ML-DFT-r2SCAN gives amorphous SiO2/HfO2 with an oxide layer of 75% Ho and 25% Ag (remark: a learned potential made the glass; this method failed a lab check; the HfO2 is largely crystalline) a threshold shift of -0.659 V. ML-DFT-r2SCAN gives amorphous SiO2/HfO2 with an oxide layer of Ti, at 10.9×10¹⁴ cations/cm² (remark: a learned potential made the glass; this method failed a lab check; the HfO2 is largely crystalline) a threshold shift of -0.090 V. ML-DFT-r2SCAN predicts that amorphous SiO2/HfO2 with an oxide layer of 75% Ce and 25% Ac (remark: a learned potential made the glass; this method failed a lab check; the HfO2 is largely crystalline) has a threshold shift of -0.512 V. ML-DFT-r2SCAN gives amorphous SiO2/HfO2 with an oxide layer of 75% Ce and 25% Sn (remark: a learned potential made the glass; this method failed a lab check; the HfO2 is largely crystalline) a threshold shift of -0.416 V. ML-DFT-r2SCAN predicts that an amorphous SiO₂/HfO₂ gate stack with 75% Y–25% Ti oxide dipole layer (remark: a learned potential made the glass; this method failed a lab check; the HfO2 is largely crystalline) has a threshold shift of -0.276 V. ML-DFT-r2SCAN predicts that amorphous SiO2/HfO2 with an oxide layer of 75% Ac and 25% Ba (remark: a learned potential made the glass; this method failed a lab check; the HfO2 is largely crystalline) has a threshold shift of -0.826 V. ML-DFT-r2SCAN gives an amorphous SiO₂/HfO₂ gate stack with 50% La–50% W oxide dipole layer (remark: a learned potential made the glass; this method failed a lab check; the HfO2 is largely crystalline) a threshold shift of -0.418 V. ML-DFT-r2SCAN gives SiO₂/HfO₂ (amorphous, oxide dipole layer with Li/La = 50/50, Li + La dose: 10.9×10¹⁴ atoms/cm²) (remark: a learned potential made the glass; this method failed a lab check; the HfO2 is largely crystalline) a threshold shift of -0.775 V.